Machine-learned estimates follow: all values approximate what the named method would give, and none is a calculation or measurement. Some random noise has been added.

If you need the pairing energy for neutral pair from neutral constituents (positive = bound) for the Mo–vacancy complex (Mo_{Ti}–V_{Ti}) in tetragonal STO (I4/mcm, No. 140), estimated HSE06 hybrid DFT gives 2.39 eV.
Estimated HSE06 hybrid DFT | a carbon-on-fluorine substitution adjacent to an interstitial nitrogen atom (C_{F}–N_{i}) in cubic calcium difluoride | association energy for neutral defects (positive means attraction) | about 7.6 eV
The binding energy (positive if they attract) (between neutral defects) for a fluorine atom occupying an oxygen lattice site complexed with a vanadium atom occupying a silicon lattice site in alpha-quartz silica, according to estimated HSE06 hybrid DFT, is 1.5 eV.
Estimated HSE06 hybrid DFT | a Sb–Sc defect pair (Sb_O–Scᵢ) in α-stannous oxide (P4/nmm) | binding energy E_b for neutral defects (positive means attraction) | about 0.6 eV
Within estimated HSE06 hybrid DFT, the binding energy of the complex for neutral pair from neutral constituents (positive = bound) for a nearest-neighbor Al_La–Ta_i pair in hexagonal La2O3 (P-3m1, trigonal) comes to 2.35 eV.
Estimated HSE06 hybrid DFT puts the binding energy (positive if they attract) (between neutral defects) for a pair made of boron in an interstitial position and sulfur replacing oxygen (B_i–S_O) in cassiterite (SnO2) at about -0.7 eV.
With the estimated HSE06 hybrid DFT functional, the pair binding energy (neutral defects, positive if bound) for a Sb–Co defect pair (Sb_N–Coᵢ) in cubic boron nitride (No. 216) works out to about 1.5 eV.
Applied to the vacancy–F complex (V(O)–F(i)) in α-quartz GeO2, estimated HSE06 hybrid DFT gives the association energy (energy cost of separating the pair) for neutral defects as 5.42 eV.
The table lists the estimated HSE06 hybrid DFT binding energy (positive if they attract) (between neutral defects) for a defect pair of the Au interstitial and a substitutional Na impurity at the Ti site in rutile (titanium dioxide) as 2.5 eV.
Estimated binding energy (positive if they attract) (between neutral defects) for a vacancy on the In sublattice paired with Ti incorporated on the Ga sublattice (V_In–Ti_Ga) in CuAu-I ordered In₀.₅Ga₀.₅As (P4̄m2, alloy in an ordered configuration) (estimated HSE06 hybrid DFT): 0.83 eV.
Note on the Sc_Ga-Bi_O complex in beta-Ga2O3 (C2/m, monoclinic): binding energy (positive if they attract) (between neutral defects) with estimated HSE06 hybrid DFT is about -0.6 eV.
The estimated HSE06 hybrid DFT prediction for the binding energy of the complex (neutral pair from neutral constituents, positive if bound) of the Mn–vacancy complex (Mn(B)–V(B)) in h-boron nitride is 2.9 eV.
For As-site Br adjacent to the Ru interstitial in cubic BAs, the binding energy (positive if they attract) (between neutral defects) at the estimated HSE06 hybrid DFT level of theory is 1.28 eV.
Method: estimated HSE06 hybrid DFT; property: pairing energy (neutral defects, energy cost of separating the pair); structure: the P(Ti)–Nᵢ center in rutile titanium(IV) oxide (P4₂/mnm); value: about 3.4 eV.
Next is interstitial C next to interstitial Ta in rutile TiO2 (P42/mnm), where estimated HSE06 hybrid DFT puts the binding energy Eb for neutral defects (positive if bound) at about 0.8 eV.
Q: What is the estimated HSE06 hybrid DFT pairing energy for neutral defects (positive means attraction) for the vacancy-silver pair (V_O–Ag_i) in α-quartz germania? A: about 2.3 eV.
If estimated HSE06 hybrid DFT is used for the fluorine–zinc complex (F_i–Zn_i) in rhombohedral perovskite LaAlO3, the resulting binding energy (neutral defects, energy cost of separating the pair) is 4.2 eV.
